Estimates, from a fitted model

Columns: ML-estimated CTE [10⁻⁶ K⁻¹]; ML-estimated Debye temperature [K]; ML-estimated incompressibility [GPa]; ML-estimated thermal conductivity [W/(cm K)]
HfSi0.25Ge0.75 | 9.7 342 150 0.113
Pt0.11Ru0.89 | 6.9 496 310 0.74
Er0.98Mn0.02 | 11.6 186 46 0.089
KNd4GdW2O14 | 8.7 371 130 0.0141
NiSn4 | 16.9 232 73 0.302
Cs1 In5 S8 | 14.3 220 45 0.0129
Nb0.1Ti0.9 (P63/mmc) | 9.6 321 110 0.117
Te0.7Se0.3 (P63/mmc) | 24.7 155 21 0.0120
Cd6 Pb1 Rh9 Te16 | 11.4 189 69 0.0262
Sn1 Te2 | 14.6 153 29 0.0166
Ba2 O6 Ta1 Tm1 | 7.2 430 160 0.0342
Al1 Li1 S2 | 9.0 420 50 0.104
Be1 Ga2 O4 | 7.6 670 210 0.132
La2.85Sm0.15Co2O6.95 | 12.6 394 140 0.0229
NaCo0.34Sn1.66O4 | 13.0 440 130 0.0316
Pb0.3Ca0.001Zr1.699O3 | 8.2 437 160 0.0353